Estimates, from a fitted model

For each compound: ML-estimated fundamental band gap [eV]; ML-estimated formation energy [eV/atom]
CsSmGeS4 = 3.21, -1.51
Ce2TeO5 = 2.70, -2.94
Pr3Si2Ru2S8Br7 = 1.86, -1.40
K9ErCdO7 = 3.17, -1.75
Cd0.02In0.99Te0.01As0.98 = 0.49, -0.28
Li3NbTe3.9Se0.1 = 1.71, -0.77
Pr2CdS4 = 2.31, -1.89
AgSbSeTe = 0.37, -0.18
Zr0.18Ti0.82S3 = 1.13, -1.31
LiZnAs3O9 = 4.73, -1.62
AgCeSiS4 = 2.60, -1.36
Ta3I8 = 0.55, -0.53
K2In3Ag9Se10 = 1.23, -0.48
Ba2I2O2Zn = 4.30, -2.33
Cd0.9Hg0.1Te (No. 216) = 1.13, -0.47
Hf0.2Zr0.8Ag0.18Se2 = 0.69, -1.40